Task: estimate the ML-r²SCAN+rVV10 with HSE06 band edges result for Br_Se in Al2SeS2 (P2_1/c, monoclinic) (remark: further charges may be stable).
Answer: trap level Et − Ev (0/−) 2.99 eV

Task: estimate the ML-r²SCAN+rVV10 with HSE06 band edges result for N_O in O (P3_121, trigonal) (remark: further charges may be stable).
Answer: trap level Et − Ev (0/−) 2.74 eV

Task: estimate the ML-HSE06 result for Pt_O in scandium niobium oxide (ScNbO4) (P2/c, monoclinic) (remark: further charges may be stable).
Answer: trap level Et − Ev (0/−) 3.50 eV

Task: estimate the ML-r²SCAN with HSE06 band edges result for V_B in CuBTeS (Cc, monoclinic) (remark: further charges may be stable).
Answer: trap level Et − Ev (0/−) 0.17 eV

Task: estimate the ML-DD-RSH-CAM result for N on O's site in CaAg2HfO4 (C2/m) (remark: further charges may be stable).
Answer: trap level Et − Ev (0/−) 1.93 eV

Q: What does ML-r²SCAN with HSE06 band edges give for K_Ba in BaGaO(BO3) (Pccn, orthorhombic) (remark: further charges may be stable)?
A: The trap level Et − Ev (0/−) is 1.53 eV.

Task: estimate the ML-r²SCAN with HSE06 band edges result for Pd_Al in thallium aluminum nitride (TlAl3N4) (Pmn2_1, orthorhombic) (remark: further charges may be stable).
Answer: trap level Et − Ev (0/−) 1.98 eV

Task: estimate the ML-r²SCAN with HSE06 band edges result for Mg on K's site in KMgP3O9 (Pnma) (remark: further charges may be stable).
Answer: trap level Et − Ev (0/−) 6.35 eV

Task: estimate the ML-r²SCAN+rVV10 with HSE06 band edges result for V_Au in Al2CuTe6Au3 (P-1, triclinic) (remark: further charges may be stable).
Answer: trap level Et − Ev (0/−) 0.06 eV

Q: What does ML-HSE06 give for V_Ga in cadmium gold gallium selenide (Cd2AuGaSe4) (I-42m, tetragonal) (remark: further charges may be stable)?
A: The trap level Et − Ev (0/−) is 0.41 eV.

Task: estimate the ML-r²SCAN with HSE06 band edges result for Li_Zn in cation-ordered wurtzite Zn3WN4 (remark: further charges may be stable).
Answer: trap level Et − Ev (0/−) 0.22 eV

Task: estimate the ML-HSE06 result for Na_Dy in sodium dysprosium antimonide (Na3DySb2) (P-3m1, trigonal) (remark: further charges may be stable; 4f levels left out).
Answer: trap level Et − Ev (0/−) 0.00 eV